ML estimates for possibly hypothetical materials (not calculations)

crystal	space group	case	method	remark	result
tetragonal AlAgPtY	P4mm, No. 99	-	ML-DFT (r2SCAN)	-	energy of formation -0.79 eV per atom
CuAlS2	P-4m2	Mn on Cu's site	ML-hybrid DFT (HSE06)	further charges may be stable	transition level above valence band (0/-1) 2.89 eV